Note: every value here is a machine-learned estimate of the named method's result; none was calculated or measured. Some random noise has been added.

ML-predicted HSE06 predicts the E_bind (energy released on pairing) for neutral pair from neutral constituents for the Ta–In complex (Taᵢ–In(Ge)) in diamond-cubic germanium to be 1.4 eV.
Property: work of separation; system: the Al(111)/ZrSi(210) stack with sulfur at an areal density of 4.6 nm^-2 between the layers (remark: not checked against measurements); ML-predicted r2SCAN value: 0.9 J/m2.
The ML-predicted HSE06 value of the trapping energy (energy released when the neutral cluster binds one more neutral interstitial) for a single oxygen interstitial held at a dopant-vacancy complex of composition Sb4V in diamond-cubic Ge (Fd-3m, no. 227) is 0.53 eV.
The ML-predicted r2SCAN+rVV10 number for the work of separation (relaxed separated slabs minus the joined interface, per unit area, with the impurity on its preferred side) of the interface between Cu(111) and BaO-terminated BaZrO$_{3}$(001) containing chlorine at 0.15 monolayer coverage (remark: this method failed a lab check: a work of adhesion's change between two substrates) is about 0.3 J/m2.
The ML-predicted HSE06 data give the pair binding energy for neutral defects (energy cost of separating the pair) for the Al_{Si}–As_{O} complex in sinoite (disilicon dinitride oxide) as about 1.0 eV.
In the ML-predicted r2SCAN description of RuO$_{2}$(110) covered first with 2/3 ML of fluorine and then with Ni(111) (remark: not checked against measurements), the relaxed separation energy per unit area is 0.7 J/m2.
The ML-predicted r2SCAN result for the work of adhesion (energy per area to part the interface into relaxed surfaces, leaving the impurity where the energy is lower) of Sn(100) on WB(110) with hydrogen at a dose of 1.1e15 cm^-2 between them (remark: not checked against measurements) is about 0.6 J/m2.
With ML-predicted HSE06, the pairing energy (positive if bound) for neutral pair from neutral constituents for Zr on Si's site next to interstitial Li in zinc-blende SiGe (F-43m, an ordered alloy) is 0.89 eV.
